According to ML-r2SCAN, a MnSi3/amorphous ZrO2 gate stack (remark: a learned potential made the glass; this method failed a lab check) has an eWF of 3.90 eV.
According to ML-r2SCAN, a crystalline AlW/amorphous ZrO2 gate stack (remark: a learned potential made the glass; this method failed a lab check) has an eWF of 3.72 eV.